Estimated by a model fitted to DFT

compound  symmetry  case  method  result
AlN  -  Ge–Ni defect pair (Ge<sub>Al</sub>–Ni<sub>Al</sub>)  ML-predicted DFT-HSE06  binding energy (positive if they attract) (between neutral defects) 4.32 eV
hexagonal La<sub>2</sub>O<sub>3</sub>  -  Ga–Si defect pair (Ga<sub>La</sub>–Si<sub>La</sub>)  ML-estimated DFT-HSE06  binding energy (positive if they attract) (Ga_La(-2) + Si_La(-1) → Ga_La–Si_La(-3)) 0.44 eV
wurtzite GaN  P63mc  Sn on Ga's site next to interstitial Li  surrogate DFT-HSE06  binding energy (positive if they attract) (Fermi level at the valence band's top) -0.45 eV
InP  -  O–vacancy defect pair (O<sub>P</sub>–Va<sub>P</sub>)  ML-DFT-HSE06  binding energy (positive if they attract) (O_P(+1) + v_P(+1) → O_P–v_P(+2)) 0.16 eV
monoclinic ZrO2  P21/c  Ba on Zr's site next to N on O's site  surrogate DFT-HSE06  binding energy (positive if they attract) (between neutral defects) 2.57 eV
zinc-blende GaSb  F-43m  Si on Ga's site next to Ta on Ga's site  ML-predicted DFT-HSE06  binding energy (positive if they attract) (Fermi level at the conduction band's bottom) 0.04 eV
cubic C  Fd-3m  Ag–Al defect pair (Ag<sub>C</sub>–Al<sub>C</sub>)  surrogate DFT-HSE06  binding energy (positive if they attract) (between neutral defects) 4.58 eV
HfZrO4  Pc  P on Hf's site next to Zn on Hf's site, an ordered alloy  estimated DFT-HSE06  binding energy (positive if they attract) (P_Hf(+1) + Zn_Hf(+2) → P_Hf–Zn_Hf(+3)) 0.72 eV
zinc-blende Si<sub>0.5</sub>Ge<sub>0.5</sub>  -  H–Na defect pair (H<sub>i</sub>–Na<sub>i</sub>), ordered mixed crystal  surrogate DFT-HSE06  binding energy (positive if they attract) (H_i(+1) + Na_i(+1) → H_i–Na_i(+2)) -0.2 eV
orthorhombic HfO<sub>2</sub>  Pca2<sub>1</sub>  Si–vacancy defect pair (Si<sub>O</sub>–Va<sub>O</sub>)  ML-predicted DFT-HSE06  binding energy (positive if they attract) (Si_O(-2) + v_O(0) → Si_O–v_O(-2)) 0.7 eV
α-Al<sub>2</sub>O<sub>3</sub>  R-3c  Si–Li defect pair (Si<sub>Al</sub>–Li<sub>i</sub>)  estimated DFT-HSE06  binding energy (positive if they attract) (Fermi level at the valence band's top) -0.36 eV
MgO  Fm-3m  Al on Mg's site next to interstitial Cu  ML-estimated DFT-HSE06  binding energy (positive if they attract) (Al_Mg(+1) + Cu_i(+1) → Al_Mg–Cu_i(+2)) -0.2 eV